According to ML-r2SCAN with HSE06 band edges, As on the B site (As(B)) in CaGaO(BO3) (No. 37) (remark: further charges may be stable) has a transition level ε(+/0) measured from the VBM of 2.59 eV.
At the ML-r2SCAN on a learned potential's paths level, Ga migration by the interstitial mechanism in ReGa3 (Pm-3m) (path: the easiest) shows an activation energy for migration of 0.55 eV.
At the ML-r²SCAN level, PtClF5 (No. 140) shows a predicted band gap E_g of 0.88 eV.
At the ML-r²SCAN level, the (100) surface of Ni3IrGe4 (Pm) shows a surface energy of 1.72 J/m2.
At the ML-r²SCAN level, Ag6TeSCl2 (P63cm) shows an ε_∞ (r2SCAN) of 6.47.
According to ML-r2SCAN+rVV10, the Nd3IO (110) surface (No. 221) has an E_vac − E_F of 2.89 eV.
At the ML-r²SCAN level, the (010) surface of CdSe (Pnnm) shows an ionization potential (IP) of 6.02 eV.
According to ML-r2SCAN with HSE06's shift, a-In8Se92 (at.%) (remark: a learned potential made the glass; this method failed a lab check) has a predicted Tauc gap of 1.32 eV.